A fitted model's guesses for possibly hypothetical materials (not simulated directly).

ML-r2SCAN+rVV10 with HSE06 band edges run on TlBiS2 (0001) (R-3m)/Al4C3 (0001) (R-3m) finished: valence offset (film less substrate) = 0.3 eV
ML-r2SCAN run on face-centered tetragonal In, single palladium impurity atom finished: heat of solution from its element = -0.5 eV